Surrogate-model predictions

ML-predicted HSE06 gives the Li interstitial as a nearest neighbour of a single F atom replacing O in cuprite Cu2O a defect-pair binding energy for F_O(+1) + Li_i(+1) → F_O–Li_i(+2) of -0.48 eV. ML-predicted HSE06 gives the Sb_C substitutional defect with Re at a site normally held by Si as its nearest neighbour in 4H-SiC a binding energy (positive if they attract) (Re_Si(+2) + Sb_C(+1) → Re_Si–Sb_C(+3)) of -0.46 eV. surrogate HSE06 predicts that P on Si's site next to Si on O's site in α-quartz SiO2 has a pair binding energy (P_Si(+1) + Si_O(0) → P_Si–Si_O(+1)) of 1.35 eV. estimated HSE06 gives Be on Si's site next to Mg on Si's site in orthorhombic Si2N2O a binding energy of the pair in charge state +1 of 1.76 eV. ML-HSE06 gives Cl on Sb's site next to Sn on Ga's site in zinc-blende GaSb [F-43m] a binding energy (attraction positive) for Cl_Sb(0) + Sn_Ga(+1) + e⁻ → Cl_Sb–Sn_Ga(0) of 0.66 eV. ML-HSE06 predicts that a complex of substitutional As on the Ge sublattice and a Cu atom at an interstitial site in zinc-blende SiGe [F-43m] (an ordered alloy) has a complex binding energy for total charge 0 of 0.63 eV. surrogate HSE06 predicts that a P_W substitution next to a fluorine interstitial in 2H-WSe2 [P63/mmc] has a binding energy of the pair in charge state -2 of -0.29 eV. ML-HSE06 predicts that a nearest-neighbor pair of P replacing an Al atom and Nb replacing an Al atom in α-Al2O3 has a binding energy for all-neutral constituents of 1.13 eV. ML-predicted HSE06 gives Sb on Si's site next to Se on Si's site in silicon an energy gain upon Sb_Si(+1) + Se_Si(0) + e⁻ → Sb_Si–Se_Si(0) of 0.78 eV. ML-estimated HSE06 gives Mg on Sn's site next to interstitial F in litharge-type SnO a binding energy (positive if they attract) (Fermi level at the conduction band's bottom) of 0.24 eV. ML-estimated HSE06 gives substitutional Ge on the Zr site as a nearest neighbour of the Sb-on-Zr substitution in zircon, ZrSiO4 an energy released by the reaction Ge_Zr(0) + Sb_Zr(+1) → Ge_Zr–Sb_Zr(+1) of 0.06 eV. surrogate HSE06 gives As on N's site next to Mg on Al's site in wurtzite AlN a binding energy (positive if they attract) (As_N(+3) + Mg_Al(0) + h⁺ → As_N–Mg_Al(+4)) of 2.75 eV.